# Learned estimates of DFT results for possibly hypothetical materials (not simulated directly)

| Crystal | Space group | Functional | Stiffness coefficient c66 [GPa] |
|---|---|---|---|
| tetragonal intermetallic Au5Mg4Sn4 | #87 | ML-r2SCAN meta-GGA | 22 |
| orthorhombic calcium lanthanum cobalt nitride CaLaCo4N4 | #65 | ML-r2SCAN meta-GGA | 64 |
| orthorhombic intermetallic Ca4IrZn3 | #25 | ML-r2SCAN meta-GGA | 27 |
| monoclinic Ba2NNi2Sb2 | #12 | ML-r2SCAN meta-GGA | 25 |
| monoclinic strontium calcium scandium selenide SrCaSc2Se4 | #10 | ML-r2SCAN+rVV10 | 45 |
| tetragonal intermetallic La2MgCo3In4 | #115 | ML-r2SCAN meta-GGA | 31 |
| monoclinic CN2O3Sc6 | #12 | ML-r2SCAN meta-GGA | 145 |
| KPrPtO3 | C2/m | ML-r2SCAN meta-GGA | 65 |
| triclinic C18H20SrB4O6S2 | #2 | ML-r2SCAN+rVV10 | 7 |
| triclinic Bi5Sb2Se5Te3 | #1 | ML-r2SCAN+rVV10 | 20 |
| Ti2FePt2CuGe2 | P-4m2 | ML-r2SCAN meta-GGA | 22 |
| monoclinic Al2F2Na2O3 | #12 | ML-r2SCAN meta-GGA | 48 |